Calculated results with some random noise added

At the approximate HSE06 level, P occupying one Ge site and Sn at a site normally held by Ge on neighbouring sites in zinc-blende SiGe (an ordered alloy) (remark: P_Ge–Sn_Ge(+1) can rearrange into a lower defect; Sn_Ge(0) can rearrange into a lower defect) shows an energy lowering upon pairing, P_Ge(+1) + Sn_Ge(0) → P_Ge–Sn_Ge(+1) of 0.1 eV.

At the approximate HSE06 level, substitutional Hf on the Zr site with F on the O sublattice as its nearest neighbour in monoclinic ZrO2 shows a stabilization energy of the pair in F_O(+1) + Hf_Zr(0) → F_O–Hf_Zr(+1) of -0.38 eV.

At the approximate HSE06 level, Si on Ga's site next to a vacancy of O in beta-Ga2O3 in C2/m shows an energy lowering upon pairing, Si_Ga(+1) + v_O(0) → Si_Ga–v_O(+1) of -0.95 eV.

According to approximate HSE06, substitutional S on the O sublattice paired with a N atom at an interstitial site in monoclinic HfO2 in P21/c (remark: S_O–N_i(+3) can rearrange into a lower defect; S_O–N_i can rearrange into a lower defect; N_i can rearrange into a lower defect; a level of S_O–N_i may be missing) has an association energy for S_O(+2) + N_i(+1) → S_O–N_i(+3) of 0.49 eV.

According to approximate HSE06, C on Al's site next to C on O's site in α-Al2O3 in R-3c (remark: a level of C_Al–C_O may be missing) has a binding energy (positive if they attract) (between neutral defects) of 5.51 eV.

At the approximate HSE06 level, the nearest-neighbour pair of Bi on the Si sublattice and one Se atom in place of a host Si atom in silicon shows a binding energy for all-neutral constituents of 1.33 eV.

According to approximate HSE06, C on Ge's site next to Sn on Ge's site in diamond-cubic Ge has a binding energy of the neutral pair of 0.27 eV.

According to approximate HSE06, La on the Hf sublattice with the Y-on-Hf substitution as its nearest neighbour in HfZrO4 in Pc (an ordered alloy) has a E_B (neutral) of 0.72 eV.